Estimates, from a fitted model

For each compound: ML-estimated Debye temperature [K]; ML-estimated thermal conductivity κ [W/(m K)]; ML-estimated enthalpy of formation ΔH_f [eV/atom]; ML-estimated melting point [K]
LuTlNi<sub>4</sub>: 273 15.2 -0.34 1485
Sc<sub>3</sub>BAu (Pm-3m): 345 11.8 -0.62 1603
BaNiSi3: 417 25.0 -0.44 1408
GdNi<sub>2</sub>Ga<sub>2</sub> (I4/mmm): 255 21.0 -0.59 1385
Hf2GaGe: 306 13.9 -0.69 1898
Nb<sub>3</sub>AlC<sub>2</sub>: 590 16.0 -0.63 2463
SrCu<sub>2</sub>Sb<sub>0.4</sub>As<sub>1.6</sub>: 227 12.5 -0.58 1241
Y<sub>0.7</sub>Pr<sub>0.3</sub>: 194 9.4 -0.06 1367
CeGa<sub>4.21</sub>Sn<sub>0.79</sub>Rh (P4/mmm): 281 20.7 -0.64 1331
Cs<sub>2</sub>Cd<sub>0.2</sub>Hg<sub>5.8</sub>S<sub>7</sub>: 147 0.475 -0.54 958
SmGa<sub>2</sub>Pd<sub>3</sub> (P6/mmm): 305 27.0 -0.8 1621
TlCu4F: 220 25.4 -0.39 937
Ag<sub>0.81</sub>In<sub>0.8</sub>Si<sub>0.19</sub>Se<sub>2</sub>: 172 0.469 -0.47 1087
CaSiIr: 278 16.4 -0.8 1805
Pb<sub>2</sub>GaReO<sub>6</sub>: 312 2.23 -1.6 1391
CRh<sub>2</sub>Ge<sub>2</sub>: 323 12.4 -0.20 1288